Estimates from a network trained on simulations for known or invented materials.

At the ML-HSE06 with spin–orbit coupling level, In0.8125Al0.1875As0.375P0.625/In0.9375Ga0.0625As0.375P0.625 on AlAs(001) (remark: this method failed a lab check) shows a CBO (In₀.₉₃₇₅Ga₀.₀₆₂₅As₀.₃₇₅P₀.₆₂₅ − In₀.₈₁₂₅Al₀.₁₈₇₅As₀.₃₇₅P₀.₆₂₅) of -0.26 eV.
At the ML-HSE06 with spin–orbit coupling level, the Si₀.₇₅Ge₀.₁₂₅Sn₀.₁₂₅/Si₀.₅Ge₀.₅ heterojunction, coherently strained to (110)-oriented Si₀.₂₈₁₂₅Ge₀.₇₁₈₇₅ (remark: this method failed a lab check) shows a CBO (Si₀.₅Ge₀.₅ − Si₀.₇₅Ge₀.₁₂₅Sn₀.₁₂₅) of 0.16 eV.
At the ML-HSE06 with spin–orbit coupling level, the GaAs₀.₉₃₇₅Sb₀.₀₆₂₅/ZnSe heterojunction, coherently strained to (001)-oriented GaAs (remark: this method failed a lab check) shows a CBO (ZnSe − GaAs₀.₉₃₇₅Sb₀.₀₆₂₅) of 0.15 eV.
According to ML-HSE06 with spin–orbit coupling, GaAs0.9375P0.0625/Al0.25Ga0.75As0.4375P0.5Sb0.0625 on GaAs(110) (remark: this method failed a lab check) has a CBO (Al₀.₂₅Ga₀.₇₅As₀.₄₃₇₅P₀.₅Sb₀.₀₆₂₅ − GaAs₀.₉₃₇₅P₀.₀₆₂₅) of 0.28 eV.
At the ML-HSE06 with spin–orbit coupling level, the In₀.₁₂₅Ga₀.₈₇₅As/In₀.₅Al₀.₅As heterojunction, coherently strained to (001)-oriented GaAs (remark: this method failed a lab check) shows a CBO (In₀.₅Al₀.₅As − In₀.₁₂₅Ga₀.₈₇₅As) of 0.26 eV.
According to ML-HSE06 with spin–orbit coupling, Si0.96875Ge0.03125/Ge on Si0.5Ge0.5(001) (remark: this method failed a lab check) has a CBO (Ge − Si₀.₉₆₈₇₅Ge₀.₀₃₁₂₅) of 0.66 eV.
At the ML-HSE06 with spin–orbit coupling level, Al0.25Ga0.75P0.1875Sb0.8125/AlSb on InAs(001) (remark: this method failed a lab check) shows a CBO (AlSb − Al₀.₂₅Ga₀.₇₅P₀.₁₈₇₅Sb₀.₈₁₂₅) of 0.33 eV.
According to ML-HSE06 with spin–orbit coupling, the Mg₀.₃₁₂₅Cd₀.₀₆₂₅Zn₀.₆₂₅O/In₀.₁₂₅Al₀.₇₅Ga₀.₁₂₅N heterojunction, coherently strained to (0001)-oriented GaN (remark: this method failed a lab check) has a CBO (In₀.₁₂₅Al₀.₇₅Ga₀.₁₂₅N − Mg₀.₃₁₂₅Cd₀.₀₆₂₅Zn₀.₆₂₅O) of 0.61 eV.
At the ML-HSE06 with spin–orbit coupling level, the GaAs/GaAs₀.₃₇₅P₀.₆₂₅ heterojunction, coherently strained to (110)-oriented GaAs (remark: this method failed a lab check) shows a CBO (GaAs₀.₃₇₅P₀.₆₂₅ − GaAs) of 0.18 eV.
According to ML-HSE06 with spin–orbit coupling, Ge0.96875Sn0.03125/Si on Ge(001) (remark: this method failed a lab check) has a CBO (Si − Ge₀.₉₆₈₇₅Sn₀.₀₃₁₂₅) of -0.75 eV.
According to ML-HSE06 with spin–orbit coupling, the Al₀.₅Ga₀.₅N/AlP heterojunction, coherently strained to (0001)-oriented GaN (remark: this method failed a lab check) has a CBO (AlP − Al₀.₅Ga₀.₅N) of -0.63 eV.
At the ML-HSE06 with spin–orbit coupling level, CdTe/Hg0.125Mg0.875Te on Hg0.0625Cd0.9375Te(001) (remark: this method failed a lab check) shows a CBO (Hg₀.₁₂₅Mg₀.₈₇₅Te − CdTe) of 0.61 eV.
At the ML-HSE06 with spin–orbit coupling level, the In₀.₃₁₂₅Ga₀.₆₈₇₅As₀.₉₃₇₅P₀.₀₆₂₅/Si₀.₇₅Ge₀.₂₅ heterojunction, coherently strained to (110)-oriented Si₀.₂₅Ge₀.₇₅ (remark: this method failed a lab check) shows a CBO (Si₀.₇₅Ge₀.₂₅ − In₀.₃₁₂₅Ga₀.₆₈₇₅As₀.₉₃₇₅P₀.₀₆₂₅) of -0.06 eV.
At the ML-HSE06 with spin–orbit coupling level, the In₀.₁₂₅Ga₀.₈₇₅As/AlAs₀.₈₁₂₅Sb₀.₁₈₇₅ heterojunction, coherently strained to (001)-oriented GaSb (remark: this method failed a lab check) shows a CBO (AlAs₀.₈₁₂₅Sb₀.₁₈₇₅ − In₀.₁₂₅Ga₀.₈₇₅As) of 0.71 eV.
According to ML-HSE06 with spin–orbit coupling, the In₀.₈₇₅Ga₀.₁₂₅As/In₀.₆₈₇₅Ga₀.₃₁₂₅P₀.₅Sb₀.₅ heterojunction, coherently strained to (110)-oriented GaSb (remark: this method failed a lab check) has a CBO (In₀.₆₈₇₅Ga₀.₃₁₂₅P₀.₅Sb₀.₅ − In₀.₈₇₅Ga₀.₁₂₅As) of 0.55 eV.
At the ML-HSE06 with spin–orbit coupling level, the In₀.₅Al₀.₅As₀.₄₃₇₅Sb₀.₅₆₂₅/GaP₀.₀₆₂₅Sb₀.₉₃₇₅ heterojunction, coherently strained to (001)-oriented In₀.₇₅Al₀.₂₅As (remark: this method failed a lab check) shows a CBO (GaP₀.₀₆₂₅Sb₀.₉₃₇₅ − In₀.₅Al₀.₅As₀.₄₃₇₅Sb₀.₅₆₂₅) of 0.02 eV.
At the ML-HSE06 with spin–orbit coupling level, the In₀.₆₈₇₅Ga₀.₃₁₂₅As/In₀.₁₈₇₅Ga₀.₈₁₂₅As heterojunction, coherently strained to (001)-oriented In₀.₃₇₅Ga₀.₆₂₅As (remark: this method failed a lab check) shows a CBO (In₀.₁₈₇₅Ga₀.₈₁₂₅As − In₀.₆₈₇₅Ga₀.₃₁₂₅As) of 0.23 eV.
At the ML-HSE06 with spin–orbit coupling level, the In₀.₁₂₅Ga₀.₈₇₅Sb/In₀.₃₇₅Ga₀.₆₂₅As heterojunction, coherently strained to (001)-oriented GaAs (remark: this method failed a lab check) shows a CBO (In₀.₃₇₅Ga₀.₆₂₅As − In₀.₁₂₅Ga₀.₈₇₅Sb) of -0.39 eV.
At the ML-HSE06 with spin–orbit coupling level, the InP/In₀.₁₈₇₅Al₀.₈₁₂₅As₀.₅₆₂₅Sb₀.₄₃₇₅ heterojunction, coherently strained to (001)-oriented AlAs (remark: this method failed a lab check) shows a CBO (In₀.₁₈₇₅Al₀.₈₁₂₅As₀.₅₆₂₅Sb₀.₄₃₇₅ − InP) of 0.30 eV.
According to ML-HSE06 with spin–orbit coupling, In0.0625Ga0.9375As0.6875P0.3125/MgS on GaAs(001) (remark: this method failed a lab check) has a CBO (MgS − In₀.₀₆₂₅Ga₀.₉₃₇₅As₀.₆₈₇₅P₀.₃₁₂₅) of 0.47 eV.
At the ML-HSE06 with spin–orbit coupling level, the In₀.₃₁₂₅Ga₀.₆₈₇₅As₀.₃₁₂₅Sb₀.₆₈₇₅/In₀.₆₈₇₅Al₀.₃₁₂₅As heterojunction, coherently strained to (001)-oriented InAs₀.₉₃₇₅Sb₀.₀₆₂₅ (remark: this method failed a lab check) shows a CBO (In₀.₆₈₇₅Al₀.₃₁₂₅As − In₀.₃₁₂₅Ga₀.₆₈₇₅As₀.₃₁₂₅Sb₀.₆₈₇₅) of -0.10 eV.
At the ML-HSE06 with spin–orbit coupling level, the Zn₀.₈₁₂₅Mg₀.₁₈₇₅Se/GaSb heterojunction, coherently strained to (001)-oriented InP (remark: this method failed a lab check) shows a CBO (GaSb − Zn₀.₈₁₂₅Mg₀.₁₈₇₅Se) of 0.27 eV.
According to ML-HSE06 with spin–orbit coupling, the In₀.₄₃₇₅Al₀.₃₇₅Ga₀.₁₈₇₅As₀.₈₇₅Sb₀.₁₂₅/InP heterojunction, coherently strained to (001)-oriented InP (remark: this method failed a lab check) has a CBO (InP − In₀.₄₃₇₅Al₀.₃₇₅Ga₀.₁₈₇₅As₀.₈₇₅Sb₀.₁₂₅) of -0.09 eV.
At the ML-HSE06 with spin–orbit coupling level, the Ge/In₀.₂₅Al₀.₇₅As₀.₉₃₇₅P₀.₀₆₂₅ heterojunction, coherently strained to (001)-oriented AlAs₀.₅P₀.₅ (remark: this method failed a lab check) shows a CBO (In₀.₂₅Al₀.₇₅As₀.₉₃₇₅P₀.₀₆₂₅ − Ge) of -0.14 eV.
At the ML-HSE06 with spin–orbit coupling level, the Hg₀.₁₈₇₅Cd₀.₈₁₂₅Se₀.₁₂₅Te₀.₈₇₅/Cd₀.₅₆₂₅Mg₀.₄₃₇₅Te heterojunction, coherently strained to (001)-oriented Hg₀.₄₃₇₅Zn₀.₅₆₂₅Te (remark: this method failed a lab check) shows a CBO (Cd₀.₅₆₂₅Mg₀.₄₃₇₅Te − Hg₀.₁₈₇₅Cd₀.₈₁₂₅Se₀.₁₂₅Te₀.₈₇₅) of 0.82 eV.
According to ML-HSE06 with spin–orbit coupling, the Zn₀.₁₈₇₅Cd₀.₈₁₂₅Se₀.₅₆₂₅Te₀.₄₃₇₅/In₀.₁₈₇₅Al₀.₈₁₂₅As₀.₂₅Sb₀.₇₅ heterojunction, coherently strained to (110)-oriented GaSb (remark: this method failed a lab check) has a CBO (In₀.₁₈₇₅Al₀.₈₁₂₅As₀.₂₅Sb₀.₇₅ − Zn₀.₁₈₇₅Cd₀.₈₁₂₅Se₀.₅₆₂₅Te₀.₄₃₇₅) of 0.89 eV.
At the ML-HSE06 with spin–orbit coupling level, the ZnS₀.₄₃₇₅Se₀.₅₆₂₅/In₀.₅Al₀.₅As heterojunction, coherently strained to (001)-oriented InP (remark: this method failed a lab check) shows a CBO (In₀.₅Al₀.₅As − ZnS₀.₄₃₇₅Se₀.₅₆₂₅) of 0.00 eV.
According to ML-HSE06 with spin–orbit coupling, the CdS₀.₇₅Te₀.₂₅/Hg₀.₂₅Cd₀.₇₅S heterojunction, coherently strained to (001)-oriented InP (remark: this method failed a lab check) has a CBO (Hg₀.₂₅Cd₀.₇₅S − CdS₀.₇₅Te₀.₂₅) of -0.34 eV.
At the ML-HSE06 with spin–orbit coupling level, GaSb/GaAs0.125Sb0.875 on GaAs(001) (remark: this method failed a lab check) shows a CBO (GaAs₀.₁₂₅Sb₀.₈₇₅ − GaSb) of 0.01 eV.
According to ML-HSE06 with spin–orbit coupling, the In₀.₅Ga₀.₅As₀.₈₇₅Sb₀.₁₂₅/In₀.₁₂₅Al₀.₈₇₅As₀.₄₃₇₅Sb₀.₅₆₂₅ heterojunction, coherently strained to (001)-oriented In₀.₁₂₅Al₀.₈₇₅Sb (remark: this method failed a lab check) has a CBO (In₀.₁₂₅Al₀.₈₇₅As₀.₄₃₇₅Sb₀.₅₆₂₅ − In₀.₅Ga₀.₅As₀.₈₇₅Sb₀.₁₂₅) of 1.10 eV.
At the ML-HSE06 with spin–orbit coupling level, the In₀.₂₅Ga₀.₇₅As₀.₄₃₇₅P₀.₅₆₂₅/Al₀.₆₈₇₅Ga₀.₃₁₂₅As heterojunction, coherently strained to (001)-oriented GaAs (remark: this method failed a lab check) shows a CBO (Al₀.₆₈₇₅Ga₀.₃₁₂₅As − In₀.₂₅Ga₀.₇₅As₀.₄₃₇₅P₀.₅₆₂₅) of 0.19 eV.
At the ML-HSE06 with spin–orbit coupling level, MgS0.3125Se0.6875/In0.25Al0.75As on GaSb(001) (remark: this method failed a lab check) shows a CBO (In₀.₂₅Al₀.₇₅As − MgS₀.₃₁₂₅Se₀.₆₈₇₅) of -0.27 eV.